Machine-learning estimates, not calculations

A pair made of a Li substitutional on In and a Sc substitutional on Ga in CuAu-I ordered In0.5Ga0.5As (space group P-4m2, #115) (ordered alloy structure) was studied in surrogate HSE (remark: shallow levels aren't counted), where its charge-state transition level (0/1−) referenced to the VBM equals 0.07 eV.
Ba on Zr's site next to interstitial Li in HfZrO4 (space group Pc) (an ordered alloy) was studied in ML-predicted HSE (remark: shallow levels aren't counted), where its charge-state transition level (2+/1+) referenced to the VBM equals 0.61 eV.
C-vacancy-assisted migration of C-site Cr in 4H-silicon carbide (space group P63mc, #186) (q = -2) was studied in ML-r²SCAN, where its migration barrier equals 4.23 eV.
Within estimated HSE, a pair made of an As substitutional on O and an O vacancy in hexagonal lanthanum oxide is found to have a binding energy Eb (isolated defects minus complex) for As_O^3+ + V_O^2+ → (As_O-V_O)^5+ of -0.04 eV.
Within estimated HSE, a pair made of an Y substitutional on Si and a N vacancy in disilicon dinitride oxide (space group Cmc21, #36) (remark: shallow levels aren't counted) is found to have a charge-state transition level (1−/2−) referenced to the VBM of 4.84 eV.
Within ML-estimated HSE, a pair made of a Ge substitutional on Zn and a Si substitutional on Te in zinc telluride is found to have a binding energy Eb (isolated defects minus complex) for neutral defects of 2.27 eV.
Within surrogate HSE, a pair made of a C substitutional on O and a Sb substitutional on Si in low quartz (silica) (remark: shallow levels aren't counted) is found to have a charge-state transition level (1−/3−) under the CBM of 0.67 eV.
A pair made of a Pt substitutional and an interstitial vanadium atom in silicon was studied in estimated HSE, where its binding energy Eb (isolated defects minus complex) for n-type limit, EF = Ec equals 1.54 eV.
Within surrogate r²SCAN, Ir-vacancy-assisted migration of Ir-site I in iridium is found to have a migration barrier of 2.28 eV.
A pair made of a Sr substitutional on Al and an interstitial Na atom in sapphire (alumina) was studied in ML-predicted HSE, where its binding energy Eb (isolated defects minus complex) for Sr_Al^1- + Na_i^1+ → (Sr_Al-Na_i)^0 equals 0.66 eV.
Rh-vacancy-assisted migration of Rh-site Sb in rhodium was studied in ML-r²SCAN, where its migration barrier equals 1.82 eV.
Within ML-predicted HSE, Sn on Ga's site next to interstitial Cu in β-Ga2O3 (space group C2/m) is found to have a binding energy Eb (isolated defects minus complex) for Sn_Ga^1+ + Cu_i^1- → (Sn_Ga-Cu_i)^0 of 0.8 eV.
A pair made of an Y substitutional on Hf and an interstitial K atom in hafnium silicate (space group I41/amd, #141) was studied in surrogate HSE, where its binding energy Eb (isolated defects minus complex) for Y_Hf^1- + K_i^1- → (Y_Hf-K_i)^2- equals -0.12 eV.
A pair made of a Ga vacancy and an interstitial Ni atom in gallium nitride was studied in ML-HSE, where its binding energy Eb (isolated defects minus complex) for V_Ga^2- + Ni_i^0 → (V_Ga-Ni_i)^2- equals 3.29 eV.
Zn-vacancy-assisted migration of Zn-site Nb in zinc selenide (q = -1) was studied in surrogate HSE, where its migration barrier equals 1.68 eV.
A pair made of a S substitutional on O and a Sr substitutional on Ge in quartz-type germanium dioxide was studied in ML-predicted HSE, where its binding energy Eb (isolated defects minus complex) for EF = Ev + Eg/2 equals 1.99 eV.
A pair made of a La substitutional on Sr and an interstitial N atom in antiferrodistortive strontium titanate was studied in surrogate HSE, where its binding energy Eb (isolated defects minus complex) for La_Sr^1+ + N_i^3+ → (La_Sr-N_i)^4+ equals -0.04 eV.
A pair made of As on the Ga site and an interstitial Fe atom in gallium arsenide was studied in ML-HSE (remark: shallow levels aren't counted), where its charge-state transition level (2+/1+) referenced to the VBM equals 0.46 eV.
A pair made of a Fe substitutional on In and a Mo substitutional on In in bixbyite indium oxide was studied in ML-HSE (remark: shallow levels aren't counted), where its charge-state transition level (2+/1+) referenced to the VBM equals 2.2 eV.
Within ML-estimated HSE, Se on S's site next to a vacancy of S in 2H-WS2 (space group P63/mmc) is found to have a binding energy Eb (isolated defects minus complex) for Se_S^0 + V_S^0 → (Se_S-V_S)^0 of 0.02 eV.
Within surrogate HSE, interstitial Cl diffusion in bixbyite yttrium oxide (space group Ia-3, #206) (q = -1) is found to have a migration barrier of 1.54 eV.
A pair made of an Au substitutional and a S substitutional in germanium was studied in ML-HSE (remark: shallow levels aren't counted), where its charge-state transition level (0/1−) referenced to the VBM equals 0.54 eV.
C migration by the interstitial mechanism in HfO2 (space group Pca21) (polar orthorhombic, charge 0) was studied in estimated r²SCAN, where its migration barrier equals 1.41 eV.
A pair made of a Mn substitutional on Ti and a Ti vacancy in anatase titanium dioxide was studied in ML-HSE (remark: shallow levels aren't counted), where its charge-state transition level (0/4−) under the CBM equals 1.75 eV.